Machine-learning estimates, not calculations

| Formula | Symmetry | System | Method | Result |
|---|---|---|---|---|
| 4H-SiC | - | C-site F paired with Si-site Sn | ML-HSE06 | binding energy for (F_C–Sn_Si)[0] formed from F_C[0] + Sn_Si[0] (isolated defects minus complex) 1.22 eV |
| low quartz (SiO2) | - | Si-site Cu paired with O-site F | estimated HSE06 | binding energy for (Cu_Si–F_O)[0] formed from Cu_Si[-] + F_O[+] (isolated defects minus complex) 2.92 eV |
| monoclinic ZrO2 | P21/c | O-site C paired with a Li interstitial | ML-estimated HSE06 | binding energy for n-type limit, E_F = E_c (isolated defects minus complex) 0.51 eV |
| AlN | - | Ni interstitial paired with an O interstitial | ML-HSE06 | binding energy for (Ni_i–O_i)[2+] formed from Ni_i[2+] + O_i[0] (isolated defects minus complex) 0.69 eV |